Approximate values: calculated results with some random noise added.

The entry for diffusion of Si-site N via Si vacancies in diamond-cubic Si (-1 charge state, unpaired electrons: 2) records the approximate HSE06 migration barrier (in all three dimensions) as about 2.77 eV.
Property: migration barrier (along [0 0 1]); system: diffusion of Hf-site Ti via Hf vacancies in polar orthorhombic HfO$_2$ (-4 charge state); approximate r2SCAN value: about 2.69 eV.
The approximate r2SCAN result for the migration barrier (along [1 -1 1]) of diffusion of interstitial He in garnet Al$_5$O$_{12}$Y$_3$ (neutral) is 1.29 eV.
Note that the approximate r2SCAN migration barrier (in all three dimensions) for diffusion of interstitial Mn in tetragonal O$_3$SrTi (+3 charge state, unpaired electrons: 4) is 1.37 eV.
